{"compound": "EuCo2Sn2", "space_group": "I4/mmm", "method": "ML-r2SCAN", "interband contribution to ε2 at 3 eV": 10.5}
{"compound": "Bi₆SbO₁₂", "space_group": "R-3, #148", "method": "ML-r2SCAN", "interband contribution to ε2 at 3 eV": 0.91}
{"compound": "CFe₂W₂Mo₄", "space_group": "C2/m, #12", "method": "ML-r2SCAN", "interband contribution to ε2 at 3 eV": 23.7}
{"compound": "Au₆SiSb₂", "space_group": "P-62m, #189", "method": "ML-r2SCAN", "interband contribution to ε2 at 3 eV": 12.5}
{"compound": "LiRuMo₂", "space_group": "Fm-3m, #225", "method": "ML-r2SCAN", "interband contribution to ε2 at 3 eV": 25.5}
{"compound": "CrIn₅BiPt₁₁Au₇", "space_group": "Cm, #8", "method": "ML-r2SCAN", "interband contribution to ε2 at 3 eV": 12.6}
{"compound": "La2Cu3InAl4", "space_group": "P-4m2", "method": "ML-r2SCAN", "interband contribution to ε2 at 3 eV": 12.6}
{"compound": "Y₂Au₂Ga₃", "space_group": "C2/m, #12", "method": "ML-r2SCAN", "interband contribution to ε2 at 3 eV": 12.5}
{"compound": "S₃PdIn₄", "space_group": "P4/mmm, #123", "method": "ML-r2SCAN", "interband contribution to ε2 at 3 eV": 9.3}
{"compound": "ScPd2In7", "space_group": "I4/mmm", "method": "ML-r2SCAN", "interband contribution to ε2 at 3 eV": 12.3}
{"compound": "Hf₄MgAlRh₉", "space_group": "I4/mmm, #139", "method": "ML-r2SCAN", "interband contribution to ε2 at 3 eV": 16.4}
{"compound": "Ti3Al", "space_group": "P4/mbm", "method": "ML-r2SCAN", "interband contribution to ε2 at 3 eV": 15.3}
{"compound": "Pd₄BiSb₁₂", "space_group": "Im-3, #204", "method": "ML-r²SCAN+rVV10", "interband contribution to ε2 at 3 eV": 17.0}
{"compound": "Ge₃Bi₁₄Rh₅Au₁₈", "space_group": "C2/m, #12", "method": "ML-r²SCAN+rVV10", "interband contribution to ε2 at 3 eV": 13.9}
{"compound": "NbAlZn4Pd9Au2", "space_group": "Cm", "method": "ML-r2SCAN", "interband contribution to ε2 at 3 eV": 13.9}
{"compound": "Hf₃Ru₃Pa₂Si", "space_group": "P-62m, #189", "method": "ML-r2SCAN", "interband contribution to ε2 at 3 eV": 21.9}